Learned estimates of DFT results for materials that may not exist (not calculations)

Calculations on Ag₂Na₂NpTe₄ (C2/m, #12) with ML-r²SCAN+rVV10 yield a m_h* of 0.8 mₑ.
With ML-r²SCAN, we obtain for the (101̄0) face of HfMoC₂ (P6₃/mmc, #194) a surface energy of 2.7 J/m^2.
With ML-r²SCAN+rVV10, we obtain for amorphous Ge53Te33S14 (remark: a learned potential made the glass) a gravimetric density of 5.1 g/cm3.
Calculations on a-Ge₀.₀₈Si₀.₀₈Se₀.₃₅S₀.₄₉ with ML-HSE06 (remark: a learned potential made the glass) yield a predicted E_gap (excl. tail states) of 2.8 eV.
With ML-r²SCAN+rVV10, we obtain for a-Si–C (11 at.% Si and 89 at.% C, 3.483 g/cc) (remark: a learned potential made the glass) a ΔE_form of 0.6 eV per atom.
With ML-r²SCAN with HSE06 band edges, we obtain for a P vacancy defect in Li₃GdP₂ (P3̄m1, #164) (growth conditions most conducive to defect formation) (remark: further charges may be stable) a formation energy for E_F in the middle of the band gap of 0.0 eV.
Calculations on In0.25Ga0.75As0.6875Sb0.3125/Al0.625Ga0.375As0.4375Sb0.5625 on InP(110) with ML-HSE06 + SOC (remark: this method failed a lab check) yield a VBO (In₀.₂₅Ga₀.₇₅As₀.₆₈₇₅Sb₀.₃₁₂₅ − Al₀.₆₂₅Ga₀.₃₇₅As₀.₄₃₇₅Sb₀.₅₆₂₅) of 0.1 eV.
Calculations on a-SiAlOxNy (Si:Al = 74:26, O:N = 78:22) with an ML model of a learned potential yield a specific mass of 2.6 g/cm3.
With ML-r²SCAN+rVV10 with HSE06 band edges, we obtain for Fm-3m ThGe(100) on Fm-3m SrSe(100) (remark: this method failed a lab check) a barrier height Φ_Bn of 1.0 eV.
With ML-r²SCAN, we obtain for TaPd₃/ZnO (0001) an interface energy of 0.7 J/m^2.
Calculations on the Hg₀.₅₆₂₅Mg₀.₄₃₇₅S₀.₆₂₅Se₀.₃₇₅–InAs₀.₅P₀.₅ heterointerface on InP(110) with ML-HSE06 + SOC (remark: this method failed a lab check) yield a CBO (InAs₀.₅P₀.₅ − Hg₀.₅₆₂₅Mg₀.₄₃₇₅S₀.₆₂₅Se₀.₃₇₅) of 0.2 eV.
Calculations on Ir₂Se₃ (R3̄c, #167) with ML-DD-r²SCANH with spin-orbit coupling yield a predicted bandgap of 0.9 eV.